Machine-learning estimates, not calculations

Task: estimate the ML-estimated HSE06 result for substitutional N on the O site and a single Mn interstitial side by side in alpha-Al2O3 (R-3c).
Answer: pair binding energy (N_O(-1) + Mn_i(0) → N_O–Mn_i(-1)) 0.33 eV

Task: estimate the ML-estimated HSE06 result for interstitial Mn with P at a site normally held by Sn as its nearest neighbour in rutile SnO2 (P42/mnm).
Answer: binding energy, neutral complex from neutral partners 0.75 eV

Q: What does ML-estimated HSE06 give for substitutional Ca on the Ga sublattice paired with interstitial Co in monoclinic Ga2O3?
A: The binding energy, neutral complex from neutral partners is 4.01 eV.

Task: estimate the ML-predicted HSE06 result for Mn at an Al site paired with an extra, interstitial Mn atom in wurtzite AlN (remark: shallow levels aren't counted).
Answer: transition level above valence band (+3/+2) 0.74 eV

Task: estimate the estimated HSE06 result for one Sb atom in place of a host Al atom and Mg substituting for Al side by side in zinc-blende AlAs (remark: shallow levels aren't counted).
Answer: transition level above valence band (+1/0) 1.35 eV

Q: What does ML-predicted r2SCAN give for Ga-site B with an adjacent Ga vacancy, q = -2 in GaSb (F-43m) (zinc-blende)?
A: The activation energy for migration is 2.03 eV.

Task: estimate the ML-estimated HSE06 result for the C-on-O substitution in the first coordination shell of Ca occupying one La site in hexagonal La2O3.
Answer: binding energy of the complex formed via C_O(-2) + Ca_La(-1) → C_O–Ca_La(-3) -0.41 eV

Task: estimate the surrogate HSE06 result for a complex of interstitial Cu and interstitial Fe in α-quartz SiO2 (P3221) (remark: shallow levels aren't counted).
Answer: position of the +2/+1 level above the VBM 2.98 eV

Q: What does ML-r2SCAN give for migration of interstitial nitrogen in ZnO (P63mc) (wurtzite, charge +3)?
A: The activation energy for migration is 1.33 eV.

Q: What does ML-predicted HSE06 give for the Ag-on-Si substitution paired with the In-on-Si substitution at nearest-neighbour distance in diamond cubic Si (Fd-3m)?
A: The binding energy for Ag_Si(+1) + In_Si(-1) → Ag_Si–In_Si(0) is 1.37 eV.

Task: estimate the ML-predicted HSE06 result for Ti replacing a Si atom beside Sn substituting for Si in beta-Si3N4.
Answer: pair binding energy at total charge -1 0.01 eV

Task: estimate the ML-predicted HSE06 result for a nearest-neighbor pair of nitrogen at an oxygen site and beryllium in place of one scandium atom in cubic Sc2O3 (Ia-3) (remark: shallow levels aren't counted).
Answer: E(+1/0) − E_VBM 2.49 eV

Task: estimate the ML-estimated HSE06 result for Ta on interstitial sites, q = +3 in hafnon, HfSiO4.
Answer: migration barrier 0.67 eV

Q: What does surrogate HSE06 give for the Cl_C-Cu_i pair in C (Fd-3m)?
A: The binding energy (positive if they attract) (Fermi level at the conduction band's bottom) is 3.27 eV.

Task: estimate the ML-predicted HSE06 result for the Mg_In-C_i complex in zinc-blende InP.
Answer: neutral complex dissociation energy 1.46 eV

Q: What does ML-HSE06 give for the Se_O-Cu_i complex in m-HfO2?
A: The binding energy with the Fermi level at the host's own trapped hole's level is -3.27 eV.

Q: What does surrogate HSE06 give for Al_int, q = -1 in MoS2 (P63/mmc) (bulk 2H)?
A: The migration energy is 1.29 eV.

Q: What does ML-estimated HSE06 give for Cd on Ga's site next to Sn on Ga's site in zinc-blende GaAs?
A: The binding energy of the neutral pair is 1.62 eV.

Q: What does ML-estimated HSE06 give for a nearest-neighbor pair of a Mn atom occupying a Ga site and Fe on the Ga site in wurtzite GaN?
A: The energy released by the reaction Fe_Ga(0) + Mn_Ga(+1) → Fe_Ga–Mn_Ga(+1) is 0.28 eV.

Task: estimate the surrogate hybrid DFT (HSE06) result for lithium substituting for silicon adjacent to vanadium substituting for silicon in 4H-carborundum (No. 186).
Answer: binding energy of the complex (p-type limit, EF = Ev, positive if bound) 0.45 eV

Q: What does surrogate HSE06 give for the B_Zr-V_Zr complex in monoclinic ZrO2 (remark: shallow levels aren't counted)?
A: The transition level for -3/-5 relative to the VBM is 2.27 eV.

Q: What does surrogate r2SCAN give for interstitial Be atoms, q = +2 in litharge-type SnO?
A: The kinetic barrier to long-range diffusion is 0.74 eV.

Q: What does ML-estimated HSE06 give for the first-neighbour pair formed by a single O atom replacing Ga and a single Cr interstitial in crystalline InGaZnO4, with Ga and Zn ordered in rows?
A: The binding energy (positive if they attract) (O_Ga(0) + Cr_i(+1) → O_Ga–Cr_i(+1)) is 2.53 eV.

Task: estimate the ML-predicted HSE06 result for the Cl_O-V_Mg complex in rock-salt MgO.
Answer: fixed-charge binding energy for Cl_O(+1) + v_Mg(-2) → Cl_O–v_Mg(-1) 2.06 eV

Q: What does estimated HSE06 give for the nearest-neighbour pair of interstitial Cr and an empty La lattice site in rhombohedral perovskite LaAlO3 (remark: shallow levels aren't counted)?
A: The 0/-1 thermodynamic level (from VBM) is 2.6 eV.

Task: estimate the ML-HSE06 result for the Al_Ti-Be_Ti pair in rutile TiO2 (P42/mnm).
Answer: stabilization energy of the pair in Al_Ti(0) + Be_Ti(+1) → Al_Ti–Be_Ti(+1) 0.73 eV

Q: What does surrogate HSE06 give for the Sc_B-Sc_B pair in hexagonal BN?
A: The energy lowering upon pairing, Sc_B(0) + Sc_B(+1) → Sc_B–Sc_B(+1) is 0.78 eV.

Task: estimate the estimated HSE06 result for P in interstitial configuration [+5] in BeO (P63mc) (wurtzite).
Answer: kinetic barrier to long-range diffusion 3.57 eV

Q: What does surrogate HSE06 give for the 1NN complex of the Br-on-O substitution with Si occupying one O site in bixbyite In2O3 (remark: shallow levels aren't counted)?
A: The location of ε(+5/+3) above the valence band edge is 1.5 eV.

Task: estimate the surrogate r2SCAN result for Hf substituting B and migrating via a B vacancy in charge state 0 in BAs (zinc-blende).
Answer: rate-limiting migration barrier 3.96 eV

Task: estimate the estimated HSE06 result for a complex of B on the Zr site and Ta on the Hf site in Hf0.5Zr0.5O2 in hafnia's polar orthorhombic form, with Hf and Zr in alternate (001) planes (remark: shallow levels aren't counted).
Answer: transition level above valence band (-2/-4) 5.27 eV

Task: estimate the ML-estimated r2SCAN result for S on Ni moving with a neighbouring V_Ni in NiSi (orthorhombic).
Answer: migration barrier 2.12 eV